Estimates for ideal, clean interfaces

Task: estimate the estimated r2SCAN+rVV10 result for the cubic TiRu(111)/tetragonal CuAl₂(101) interface.
Answer: work per unit area to separate the interface into two free surfaces 4.54 J m⁻²

Task: estimate the estimated r2SCAN+rVV10 result for the hexagonal Cd(10-10)/hexagonal WC(10-11) interface.
Answer: work per unit area to separate the interface into two free surfaces 2.42 J m⁻²

Q: What does estimated r2SCAN+rVV10 give for the tetragonal Mo₅Si₃(101)/cubic LaMg₃(110) interface?
A: The work per unit area to separate the interface into two free surfaces is 2.68 J m⁻².

Task: estimate the estimated r2SCAN+rVV10 result for the cubic Li(110)/cubic LaMg(110) interface.
Answer: work per unit area to separate the interface into two free surfaces 1.24 J m⁻²

Task: estimate the estimated r2SCAN+rVV10 result for Sc(0001) on Ga2O3(100) (β-gallia structure) (remark: this method failed a lab check: a work of adhesion's change between two substrates).
Answer: reversible work per unit area to separate the interface into two free surfaces 2.38 J m⁻²

Task: estimate the estimated r2SCAN+rVV10 result for the hexagonal NbSi₂(0001)/hexagonal TiB₂(0001) interface.
Answer: work per unit area to separate the interface into two free surfaces 5.28 J m⁻²

Task: estimate the estimated r2SCAN+rVV10 result for P-3m1 Ag2F(01-11) on I41/amd Mo2N(001).
Answer: work per unit area to separate the interface into two free surfaces 2.37 J m⁻²

Q: What does estimated r2SCAN+rVV10 give for Pb(111) on a trigonal boria-type B₂O₃(01−11) substrate (remark: this method failed a lab check: a work of adhesion's change between two substrates)?
A: The reversible work per unit area to separate the interface into two free surfaces is 0.27 J m⁻².

Q: What does estimated r2SCAN+rVV10 give for Im-3m Li(110) on P6/mmm YSi2(10-11)?
A: The work per unit area to separate the interface into two free surfaces is 1.51 J m⁻².

Task: estimate the estimated r2SCAN+rVV10 result for the tetragonal In(110)/tetragonal ZrS(001) interface.
Answer: work per unit area to separate the interface into two free surfaces 0.58 J m⁻²

Q: What does estimated r2SCAN+rVV10 give for Re(0001) on a fluorite-type NiSi₂(111) substrate (remark: this method has passed no lab check, and failed one on pairs that react)?
A: The reversible work per unit area to separate the interface into two free surfaces is 3.98 J m⁻².

Q: What does estimated r2SCAN+rVV10 give for the tetragonal MnIr(112)/tetragonal CuAu(110) interface?
A: The work per unit area to separate the interface into two free surfaces is 3.32 J m⁻².

Q: What does estimated r2SCAN+rVV10 give for the tetragonal NbPd₃(101)/tetragonal SnO₂(100) interface (remark: this method failed a lab check: work of separation)?
A: The work per unit area to separate the interface into two free surfaces is 3.49 J m⁻².

Q: What does estimated r2SCAN+rVV10 give for the rhombohedral Ba₂BiSbO₆(11-20)/orthorhombic Sr₃P₄(100) interface?
A: The work per unit area to separate the interface into two free surfaces is 1.15 J m⁻².

Q: What does estimated r2SCAN+rVV10 give for P-62m TaN(11-20) on Pnma MgB4(101) (remark: this method failed a lab check: work of separation)?
A: The work per unit area to separate the interface into two free surfaces is 2.29 J m⁻².

Q: What does estimated r2SCAN+rVV10 give for the cubic NbC(100)/tetragonal MgF₂(100) interface (remark: this method failed a lab check: work of separation)?
A: The work per unit area to separate the interface into two free surfaces is 0.44 J m⁻².